Machine-learning estimates, not calculations

With ML-r²SCAN+rVV10, we obtain for NbAu₂ (112̄0) deposited on LaRu₂ (110) a work of separation of 3.8 J/m².
With ML-r²SCAN+rVV10, we obtain for ZrGeTe₄ (010) deposited on GdScO₃ (100) a work of separation of 0.3 J/m².